Crystal, Space group, System, Functional, Ionization energy [eV]
Bi2W3O10(ReO3)2, C2/c, (10-1) face, ML-r²SCAN, 5.22
Sr3Sc2Si4O14, P321, (10-10) face, ML-r²SCAN, 6.28
Na3Ca2Mg2SbS7, P-31m, (0001) surface, ML-r²SCAN, 2.93
BiGeSb2I, C2/m, (100) face, ML-r2SCAN+D4, 4.91
Cd2AlSbO6, P21/c, (100) surface, ML-r²SCAN, 6.51
Cd3I2, Fddd, (102) face, ML-r²SCAN, 5.20
Yb4Ti3O12, R-3, (0001) face, ML-r²SCAN, 6.14
SiB4CO6, F-43m, (111) face, ML-r²SCAN, 6.58